SrMg2Ti2O8 (space group R-3) by ML-r2SCAN+U => hole mass 4.9 m_e
Na2MnCrF7 (space group P3121) by ML-r2SCAN+U => hole mass 22.7 m_e
ordered K0.8Na0.2Cl (space group R-3m) by ML-r2SCAN+rVV10 => hole mass 4.9 m_e
OsCs3O4 (space group I4/mmm) by ML-DFT-r2SCAN => hole mass 16.4 m_e
Tl3AgMn2Br8 (space group P-3m1) by ML-r2SCAN+U+rVV10 => hole mass 2.52 m_e
As5InS8 (space group C2) by ML-r2SCAN+rVV10 => hole mass 1.33 m_e
Mn3SrO6 (space group Cc) by ML-r2SCAN+U => hole mass 9.2 m_e
CoScCs2S4 (space group Fddd) by ML-r2SCAN+rVV10 => hole mass 3.16 m_e
VTl2Cl6 (space group I4/mmm) by ML-r2SCAN+U+rVV10 => hole mass 2.40 m_e
YS2Br2 (space group C2/m) by ML-r2SCAN+rVV10 => hole mass 5.2 m_e
Li3SbSe4 (space group C2) by ML-r2SCAN+rVV10 => hole mass 1.15 m_e
spinel CdSc2S4 by ML-DFT-r2SCAN => hole mass 0.86 m_e
SrMgB2O5 (space group P21) by ML-DFT-r2SCAN => hole mass 7.6 m_e
C9H10HoN3O9 (space group P-1) by an ML model of a calculation of effective masses (r2SCAN on HSE06's structure, without spin-orbit coupling) => mean hole mass 12.6 mₑ
C6H4BaN2O5 (space group P-1) by ML-r2SCAN+rVV10 => hole mass 10.9 m_e
SnAlGeSb (space group R3m) by ML-r2SCAN+rVV10 => hole mass 0.256 m_e
BiNaKSbS6 (space group P-1) by ML-DFT-r2SCAN => hole mass 3.3 m_e
K3InFe4I8Cl9 (space group Cm) by ML-r2SCAN+U => hole mass 6.0 m_e
CdSb2S4 (space group C2/m) by ML-HSE06 with spin-orbit coupling where it matters, averaged at 300 K, over all directions => mean hole mass in HSE06 0.89 mₑ
RbScTe2 (space group P63/mmc) by ML-r2SCAN+rVV10 => hole mass 0.48 m_e
K5Tl3Te2O10 (space group P-1) by ML-DFT-r2SCAN => hole mass 2.75 m_e
CsY2AsS2 (space group P-3m1) by ML-r2SCAN+rVV10 => hole mass 0.61 m_e
NpScBa2O6 (space group Fm-3m) by ML-DFT-r2SCAN => hole mass 7.0 m_e
PbSn3Zr4O12 (space group R-3) by ML-DFT-r2SCAN => hole mass 1.21 m_e